Values estimated by a neural network for materials that may not exist.

1. double perovskite La2NiRuO6: ML-r2SCAN+U lattice vibrational free energy at 600 K -72 meV/atom
2. Zr2Co2Zn3 [No. 12]: ML-DFT-r2SCAN lattice vibrational free energy at 600 K -156 meV/atom